About these data: all values are estimated by a machine-learned model of the named method and are neither calculated nor measured. Some random noise has been added.

[surrogate DFT-HSE06] The binding energy of the complex (energy released on pairing) for neutral defects for Ge on N's site next to Sc on N's site in Si2N2O (Cmc21) is 1.9 eV.
[surrogate DFT-HSE06] The binding energy (neutral defects, positive if bound) for a substitutional Fe impurity neighboring the Hf interstitial (Fe_Si–Hf_i) in Si is 2.0 eV.
For a complex of one vacancy and three B and one Bi on adjoining lattice sites in Ge (germanium) (remark: all defects neutral), the total binding energy expected from surrogate DFT-HSE06 is 2.6 eV.
The value we adopt for the surrogate DFT-HSE06 interstitial trapping energy of one Mo atom in an interstitial position bound to a dopant-vacancy complex of composition BV in Si-I (remark: all defects neutral) is about 3.9 eV.
Estimated relaxed separation energy per unit area for WC-terminated W2C(110) coated with Pd(111), with a sheet density of 5.0e14 S atoms per cm² at the boundary (remark: this method has passed no lab check, and failed one on pairs that react) (surrogate r²SCAN+rVV10): 2.12 J/m^2.
Surrogate DFT-HSE06 predicts the association energy (neutral pair from neutral constituents, isolated defects minus complex) for the complex formed by Sb replacing Si and the Cu interstitial in disilicon dinitride oxide (Cmc2_1) to be 1.5 eV.
The surrogate DFT-r2SCAN prediction for the interface segregation energy (lowest-energy interface site minus semiconductor bulk site) of C on a host lattice site at the junction of VRh and Ge(111) (remark: an idealized interface) is about -1.1 eV.
The table lists the surrogate DFT-HSE06 defect-pair binding energy (all species neutral, positive for attraction) for a single S adatom adjacent to the O_S substitutional defect in ML WS2 as 0.6 eV.
For the RuAl(110)/baddeleyite-structured ZrO2(111) interface with 10.1 atoms/nm² of Mg (remark: not checked against measurements), we find the surrogate DFT-r2SCAN relaxed separation work (lower of the values for leaving the impurity on the film or on the substrate) to be about 1.3 J/m^2.
Checked the surrogate DFT-HSE06 sequential binding energy (energy with which the preformed neutral cluster holds one further neutral interstitial) for silicon containing the Fe interstitial attached to a cluster of one P substituted next to a vacancy and got 3.7 eV.
Method: surrogate DFT-r2SCAN; property: relaxed film-substrate work of separation; structure: Ir(001) in contact with Y2O3(110) across an interface containing P at 1.10 monolayer coverage (remark: not checked against measurements); value: 1.0 J/m^2.
Turning to one Co atom in an interstitial position at the interface between a-ZrO1.71N0.19 and SiGe3(001) (remark: an idealized interface; a learned potential made the glass), the surrogate DFT-r2SCAN segregation energy (energy change on moving the dopant from inside the semiconductor to its most stable interface site) amounts to -0.2 eV.
For the vanadium interstitial held at a vacant site bordered by one Ga in substitutional positions in diamond cubic elemental silicon, the sequential binding energy (energy with which the preformed neutral cluster holds one further neutral interstitial) expected from surrogate DFT-HSE06 is 3.1 eV.
Next is the Nb_{Si}–Li_{Ge} pair in zinc-blende Si0.5Ge0.5 (ordered mixed crystal), where surrogate DFT-HSE06 puts the pair binding energy (neutral defects, positive if bound) at 3.3 eV.
The surrogate DFT-r2SCAN prediction for the segregation energy per atom (most stable interface position minus a position inside the semiconductor) of an interstitial Ag atom at the Zn/Si(111) interface (remark: an idealized interface) is -2.2 eV.
Modelling an overlayer of Cu(111) on LaScO3(100) with F impurities at 1.3e15 cm⁻² at the buried interface (remark: not checked against measurements) with surrogate DFT-r2SCAN, one finds that the relaxed work of adhesion is 1.3 J/m^2.
Surrogate DFT-r2SCAN interface segregation energy (lowest-energy interface site minus semiconductor bulk site) for the a-Al0.6Ti0.4O1.7/Si(100) interface with an interstitial W atom (remark: an idealized interface; a learned potential made the glass): -0.1 eV.
According to surrogate r²SCAN+rVV10, the relaxed separation energy per unit area for a film of Fe(110) on Ni2B(101) with 1/4 ML of F at the interface (remark: this method has passed no lab check, and failed one on pairs that react) equals 3.1 J/m^2.
